Rough figures, taken from calculations and perturbed at random

## IGZO in P2/m, substitutional tin impurity at the gallium site adjacent to a substitutional tin impurity at the indium site, modeled as an ordered alloy
approximate HSE06 hybrid DFT results
binding energy (positive if they attract) (Fermi level at mid-gap): -0.32 eV